Estimated by a model fitted to DFT

crystal, theory, work of separation [J/m²]
orthorhombic Co2Si (001) with a bcc K (111) overlayer, ML-estimated r²SCAN+rVV10, 1.33
rock-salt TbAs (100) with a cubic ScPt3 (110) overlayer, ML-estimated r²SCAN+rVV10, 2.78